formula & symmetry & system & functional & remark & transition level above valence band (+1/0) [eV] \\
\hline
Cu2TaN3 & Cmc21 & Ta on Cu's site & ML-r²SCAN with HSE06 band edges & further charges may be stable & 1.7 \\
BaSe3 & #113 & F_Se center & ML-DD-RSH-CAM & further charges may be stable & 0.5 \\
CaAl2TiO6 & #15 & Na_i center & ML-DD-RSH-CAM & further charges may be stable & 5.9 \\
In7GaO12 & #15 & Ni_Ga center & ML-DD-RSH-CAM & further charges may be stable & 0.9 \\